Machine-learning estimates, not calculations

{"formula": "zinc-blende CdTe", "case": "Br on interstitial sites, q = +1", "xc": "ML-predicted r2SCAN", "hopping barrier for long-range diffusion [eV]": 0.59}
{"formula": "Sc2O3", "sg": "Ia-3", "case": "Cu migration by the vacancy mechanism, bixbyite, on Sc's site, paired with a vacancy of Sc, charge -4", "xc": "ML-r2SCAN", "rate-limiting migration barrier [eV]": 2.22}
{"formula": "GeO2", "sg": "P42/mnm", "case": "migration of interstitial Mo, rutile, charge +3", "xc": "ML-predicted r2SCAN", "migration barrier [eV]": 2.17}
{"formula": "ZrO2", "sg": "P21/c", "case": "chromium migration by the interstitial mechanism, monoclinic, charge 0", "xc": "ML-estimated r2SCAN", "migration barrier [eV]": 2.48}
{"formula": "silicon", "case": "substitutional Co on the Si sublattice diffusing with a Si vacancy in charge state +1", "xc": "ML-predicted r2SCAN", "kinetic barrier to long-range diffusion [eV]": 1.43}
{"formula": "rhombohedral LiTaO3", "case": "Br_i carrying total charge -1", "xc": "surrogate r2SCAN", "rate-limiting migration barrier [eV]": 1.07}
{"formula": "tetragonal SrTiO3", "case": "0 state of Te_O + V_O complex", "xc": "estimated r2SCAN", "long-range migration barrier [eV]": 2.15}
{"formula": "TiC", "case": "Au on the C site paired with a C vacancy, rock-salt", "xc": "ML-estimated r2SCAN", "energy barrier for diffusion (excluding formation) [eV]": 4.98}
{"formula": "SnO2", "sg": "P42/mnm", "case": "Ta migration by the interstitial mechanism, rutile, charge +2", "xc": "ML-r2SCAN", "energy barrier for diffusion (excluding formation) [eV]": 1.58}
{"formula": "litharge-type SnO", "case": "interstitial Mn atom carrying total charge 0", "xc": "surrogate r2SCAN", "migration barrier [eV]": 0.62}
{"formula": "MgO", "sg": "Fm-3m", "case": "vacancy-mediated Cl diffusion, rock-salt, on O's site, paired with a vacancy of O, charge +3", "xc": "estimated r2SCAN", "migration barrier [eV]": 2.19}
{"formula": "Cu2O", "sg": "Pn-3m", "case": "migration of the vanadium interstitial, cuprite, 2+ charge state", "xc": "ML-HSE06", "migration barrier [eV]": 0.89}
{"formula": "NiSi", "case": "F_Si–V_Si complex, orthorhombic", "xc": "ML-r2SCAN", "kinetic barrier to long-range diffusion [eV]": 1.6}
{"formula": "TiO2", "sg": "P42/mnm", "case": "migration of interstitial H, rutile, charge -1", "xc": "ML-estimated r2SCAN", "migration barrier [eV]": 0.72}
{"formula": "SiC", "case": "Ni in interstitial configuration, q = +2, 4H", "xc": "estimated r2SCAN", "rate-limiting migration barrier [eV]": 2.27}
{"formula": "NiSi2", "sg": "Fm-3m", "case": "vacancy-assisted Pt on Si sites (with V_Si), fluorite-type", "xc": "surrogate r2SCAN", "rate-limiting migration barrier [eV]": 1.87}
{"formula": "zinc-blende AlAs", "case": "mobile interstitial Ge [0]", "xc": "surrogate HSE06", "migration enthalpy [eV]": 0.94}
{"formula": "HfO2", "sg": "Pca21", "case": "phosphorus migration by the interstitial mechanism, polar orthorhombic, charge +1", "xc": "ML-estimated HSE06", "energy barrier for diffusion (excluding formation) [eV]": 1.19}
{"formula": "β-Ga2O3", "case": "La on the Ga site paired with a Ga vacancy [-3]", "xc": "ML-predicted HSE06", "migration energy [eV]": 2.29}
{"formula": "GaP", "sg": "F-43m", "case": "Ru_int, q = +3, zinc-blende", "xc": "ML-HSE06", "rate-limiting migration barrier [eV]": 1.42}
{"formula": "ZnO", "sg": "P63mc", "case": "interstitial N atoms carrying total charge +3, wurtzite", "xc": "ML-r2SCAN", "activation energy for migration [eV]": 1.23}
{"formula": "Si2N2O", "sg": "Cmc21", "case": "vacancy-mediated arsenic diffusion, orthorhombic, on N's site, paired with a vacancy of N, charge +3", "xc": "ML-r2SCAN", "migration enthalpy [eV]": 3.67}
{"formula": "GaSb", "sg": "F-43m", "case": "Y(Ga) diffusing via V(Ga) with charge -3, zinc-blende", "xc": "ML-HSE06", "energy barrier for diffusion (excluding formation) [eV]": 2.17}
{"formula": "Al2O3", "case": "Ni interstitial in charge state +3, corundum", "xc": "ML-predicted HSE06", "activation energy for migration [eV]": 3.18}